Values estimated by a neural network

amorphous Sb63Ga30Ta7 oxide was studied in ML-r2SCAN+rVV10 (remark: a learned potential made the glass), where its mass per unit volume equals 5.89 g/cm³.
Zn3BeTe4 (I-42m) was studied in ML-r2SCAN and HSE06, where its high-frequency dielectric constant ε_∞ equals 7.20.
Within ML-r²SCAN, Zr2Mn2GeTi (Pmn21) is found to have a K_0 of 103 GPa.
the a-HfO2/Co3Sr interface was studied in ML-r²SCAN (remark: a learned potential made the glass; this method failed a lab check), where its effective work function (EWF) equals 3.32 eV.
Ti18Co3Cu5Mo3W15 (I-4) was studied in ML-r²SCAN, where its Drude plasma energy ħΩ_p equals 2.40 eV.
Within ML-r²SCAN, the (010) surface of CaC2O4 (P21/c) (from the bulk band edges) is found to have a VBM depth below vacuum of 7.31 eV.
Within ML-r2SCAN+rVV10, non-crystalline B0.627N0.373:H (33 at.% H, mass density 2.139 g cm⁻³) (remark: a learned potential made the glass) is found to have a Young's modulus of 209 GPa.
1L PtSe2 supported on AuAl2(111) was studied in ML-r2SCAN+rVV10, where its unrelaxed separation energy per unit area equals 0.91 J m⁻².
BaSr2Zr3O9 (C2/c, No. 15) was studied in ML-HSE, where its predicted E_gap equals 4.91 eV.
Within ML-r2SCAN+rVV10, non-crystalline Al-Hf-Zr-O-N (cation ratio Al:Hf:Zr = 76:13:11, N/(N+O) = 0.56) (remark: a learned potential made the glass) is found to have a ΔE_f of -2.22 eV/atom.
The (001) surface of MgCuGa2S4 (I-42m) was studied in ML-r²SCAN, where its surface energy γ equals 0.44 J m⁻².
Cmc21 SrBi2Ta2O9(110) on a Fd-3m Si(100) substrate was studied in ML-r2SCAN+rVV10 with HSE06 band edges, where its ΔE_v (SrBi2Ta2O9 relative to Si) equals -2.93 eV.